Surrogate-model predictions for possibly hypothetical materials (not first-principles results)

We ran an ML model of the study of a defect (r2SCAN+rVV10, against HSE06's band edges) on H at an interstitial site in Nd$_3$Se$_2$I$_5$ [Pnma] (remark: further charges may be stable) and found that its defect's formation energy in mid-gap, under the growth that favours it is 1.76 eV. When H at an interstitial site in Ba$_3$Na$_2$O$_4$ [R$\bar{3}$m] is calculated with an ML model of the study of a defect (r2SCAN, against HSE06's band edges) (remark: further charges may be stable), the defect's formation energy in mid-gap, under the growth that favours it is 0.45 eV. We ran an ML model of the study of a defect (r2SCAN+rVV10, against HSE06's band edges) on Rh on O's site in CO2 [Pa-3] (remark: further charges may be stable) and found that its defect's formation energy in mid-gap, under the growth that favours it is 4.67 eV. We ran ML-r2SCAN with HSE06 band edges on Mg on Na's site in Na3SbO4 [P2/c] (in the growth that favours it most) (remark: further charges may be stable) and found that its formation energy with Fermi level in mid gap is -0.33 eV. When H at an interstitial site in WTeSe [P6$_3$mc] is calculated with an ML model of the study of a defect (r2SCAN+rVV10, against HSE06's band edges) (remark: further charges may be stable), the defect's formation energy in mid-gap, under the growth that favours it is 1.31 eV. When a P monovacancy in ordered Hg$_{0.5}$Cd$_{0.5}$P$_2$ [Pc] (growth conditions most conducive to defect formation) is calculated with ML-r2SCAN with HSE06 band edges (remark: further charges may be stable), the formation energy with Fermi level in mid gap is 1.70 eV. When Cd-site Mo in hexagonal cesium cadmium bromide (growth conditions most conducive to defect formation) is calculated with ML-r2SCAN+rVV10 with HSE06 band edges (remark: further charges may be stable), the formation energy with Fermi level in mid gap is 0.61 eV. When antisite Se on the Sr sublattice in Sr$_3$Se$_2$O$_9$ [C2/c] (growth conditions most conducive to defect formation) is calculated with ML-r2SCAN with HSE06 band edges (remark: further charges may be stable), the formation energy with Fermi level in mid gap is 2.27 eV.